However they are worded, all statements below give machine-learned estimates of the named method's results, not calculations or measurements. Some random noise has been added.

The entry for a single Zn2BeV defect in silicon records the ML-HSE06 total binding energy (neutral cluster relative to all its separate neutral parts, positive if bound) as about 5.3 eV.
With exchange and correlation described by ML-HSE06, the pair binding energy (neutral charge states, negative if unbound) for substitutional Co on the Ge site paired with a single Mn interstitial at nearest-neighbour distance in germanium is about 1.9 eV.
The table lists the ML-HSE06 defect-pair binding energy (all species neutral, positive for attraction) for a defect pair in Si (Fd-3m) with Ag on the Si sublattice next to substitutional Sr as 1.8 eV.
If ML-HSE06 is used for a vacancy with three Al and one Ge on neighbouring lattice sites in Si (Fd-3m), the resulting vacancy-dopant cluster binding energy (amount by which the neutral cluster lies below all its isolated neutral parts) is 4.2 eV.
Density functional theory with ML-HSE06 puts the neutral-state binding energy for a single Pt interstitial directly beside one Zr atom in an interstitial position in Ge (Fd-3m) at about 1.2 eV.
We consider the 1NN complex of substitutional Nb with Pd on a host lattice site in germanium, for which the ML-HSE06 pair stabilization energy (energy saved by combining two neutral defects into a neutral complex) is 1.81 eV.
In ML-HSE06, the neutral-pair binding energy associated with the 1NN complex of Se occupying one Si site with a single Zn atom replacing Ge in SiGe (F-43m) is about 2.22 eV.
Result for a defect pair in Ge with Cr at an interstitial site next to an interstitial Mo atom, ML-HSE06 level, binding energy (cost of moving the two defects far apart, all species neutral): 1.9 eV.
The table lists the ML-HSE06 defect-pair binding energy (all species neutral, positive for attraction) for the first-neighbour pair formed by N at a site normally held by Ge and one Na atom in place of a host Si atom in SiGe, ordered as zinc blende (the real alloy is random) as about 2.90 eV.
Within the ML-HSE06 approximation, the pair stabilization energy (energy saved by combining two neutral defects into a neutral complex) for substitutional vanadium on the Ge site and a single Ga atom replacing Si in adjacent positions in the SiGe (F-43m) lattice takes the value 0.8 eV.
In ML-HSE06, the binding energy (drop in energy from two distant neutral defects to one neutral pair) associated with Re at a site normally held by Ge in the first coordination shell of Mg substituting for Ge in Ge (Fd-3m) is 1.0 eV.
In the ML-HSE06 description of H at a site normally held by Ge as a nearest neighbour of the Be_Si substitutional defect in SiGe (remark: all defects neutral), the defect-pair binding energy is 1.4 eV.
ML-HSE06 puts the binding energy (energy released when two neutral defects form a neutral pair) for the Br_Ge substitutional defect and one As atom in place of a host Ge atom in adjacent positions in the Ge lattice at 1.6 eV.
For the 1NN complex of a single C interstitial with B occupying one Si site in SiGe, ordered as zinc blende (the real alloy is random), we find the ML-HSE06 neutral-state binding energy to be 1.9 eV.
For an extra N atom between lattice sites bound to the vacancy-dopant cluster Sn3V in Si (remark: all defects neutral), the incremental interstitial binding energy at the ML-HSE06 level of theory is 3.01 eV.
Going by ML-HSE06, the defect-pair binding energy (all species neutral, positive for attraction) for substitutional Cu on the Ge site directly beside the Au-on-Si substitution in SiGe, ordered as zinc blende (the real alloy is random) should be about 1.1 eV.
